# Learned estimates of DFT results for possibly hypothetical materials (not simulated directly)

compound & space group & case & functional & median speed (heat carriers) [km/s] \\
\hline
Y3NS3 & Pnma & temp. 300 K & ML-DFT (r2SCAN) & 2.5 \\
CaLu2O4 (calcium lutetium oxide) & Cmcm & temp. 300 K & ML-DFT (r2SCAN) & 2.8 \\
Ca3Sc2(SO3)6 & R-3c & at 300 K & ML-DFT (r2SCAN) & 2.8 \\
KAsP2O7 & P-1 & at 300 K & ML-DFT (r2SCAN) & 2.0 \\
MnO4Te & P21/c & temp. 300 K & ML-r2SCAN+U & 2.8 \\
P2S7 & P21/c & temp. 300 K & ML-r2SCAN+rVV10 & 1.7 \\
NiBaTeO6 & P312 & temp. 300 K & ML-r2SCAN+U & 2.7 \\
Gd5As2O10Br & C2/m & temp. 300 K & ML-DFT (r2SCAN) & 2.1 \\
La2SnO5 (lanthanum tin oxide) & P-3m1 & temp. 300 K & ML-DFT (r2SCAN) & 2.8 \\
NdGaO3 (neodymium gallium oxide) & R-3m & temp. 300 K & ML-DFT (r2SCAN) & 2.9 \\
Sb2Te2S & R-3m & temp. 300 K & ML-r2SCAN+rVV10 & 1.6 \\
Ba2CuCr2O6 (barium copper chromium oxide) & C2 & temp. 300 K & ML-r2SCAN+U & 2.6 \\
ZnTi2GaO6 (zinc titanium gallium oxide) & P1 & temp. 300 K & ML-r2SCAN+U & 3.7 \\
NiCoTiScAs2 & Cc & temp. 300 K & ML-DFT (r2SCAN) & 3.3 \\
Ta2W2O11 & R-3m & at 300 K & ML-DFT (r2SCAN) & 2.2 \\
NiAl2O4 (nickel aluminum oxide) & I41/amd & temp. 300 K & ML-DFT (r2SCAN) & 4.8 \\